formula & symmetry & system & functional & remark & result \\
\hline
Rh$_4$Sr$_2$GeAs$_3$ & P$\bar{4}$m2 & - & ML-r²SCAN & - & luminous transmittance of a 10 nm thick film 40.1 % \\
Ca$_4$LaO$_{10}$B$_3$ & Cm & vanadium dopant on a La site & ML-r2SCAN with HSE06 band edges & further charges may be stable & (−/0) level's depth below the conduction band minimum 2.30 eV \\
Au$_2$Y$_7$O$_2$ & Imm2 & - & ML-r²SCAN & - & predicted E$_{gap}$ with SO coupling 0.00 eV \\
AcHSe & P$\bar{6}$m2 & - & ML-r2SCAN+rVV10 & - & c-axis hole mass m$_h$,c 1.12 m_0 \\
ZnSb(010)/SrSe$_3$(100) [P$\bar{4}$2$_1$m] interface & - & - & ML-r2SCAN+rVV10 & - & interface dipole barrier -0.24 eV \\
SnCr$_2$Mg$_3$ & Cmmm & - & ML-r²SCAN & - & mean imaginary dielectric constant ε₂ due to interband transitions at wavelengths of 800 to 2500 nm 33.6 \\
Ba2CaMn4SnO12 & C2/m & - & ML-r2SCAN+U & - & phonon free energy at 298 K 34 meV/atom \\
GaPdAl$_2$ & P4/mmm & - & ML-r²SCAN & - & ρ$_{calc}$ 6.14 g/cc \\
Bi$_2$GaAl$_{10}$As$_9$ & P1 & - & ML-r2SCAN+rVV10 and r2SCAN & - & effective longitudinal optical phonon frequency 42.1 meV \\
(001) C$_2$H$_7$N$_3$S surface & P2$_1$/c & from the bulk band edges & ML-HSE & - & CBM depth below vacuum 1.67 eV \\
Pd$_5$MgSi$_2$ & Immm & - & ML-r²SCAN & - & A^U 0.99 \\
VCuK$_2$Se$_4$ & Fddd & at a temperature of 300 K & ML-r2SCAN+rVV10 & - & κ-weighted median phonon relaxation time 5.0 ps \\